Learned estimates of DFT results for possibly hypothetical materials

* V9Zn5PdAu10 [Imm2]: ML-r²SCAN plasma energy ħω_p 2.24 eV
* cubic CaO(100)/orthorhombic PdF4(010) stack: ML-r2SCAN+rVV10 with HSE06 band edges valence band offset (CaO relative to PdF4) 1.24 eV
* monoclinic Mo2DyLiO8 [P2/c]: ML-r²SCAN rigidity modulus 31.0 GPa
* (310) tetragonal Pt3Ir2AlMgLa5Sr6 surface [P4/mbm]: ML-r²SCAN work function φ 2.64 eV